According to ML-r²SCAN, LaBa2 (Fd-3m) has a resistivity ρ at 300 K of 83 uOhm cm.